Estimates from a network trained on simulations (not calculations).

| Formula | Space group | Functional | Remark | Result |
|---|---|---|---|---|
| BiSr$_{2}$KO$_{5}$ | Immm | ML-r2SCAN0 | without LO-TO splitting | highest phonon wavenumber at q = 0 (without LO–TO splitting) 670 cm^-1 |
| NbAu$_{2}$ contact to 3C-SiC(110) | - | ML-r²SCAN | - | specific interfacial energy 2.25 J/m2 |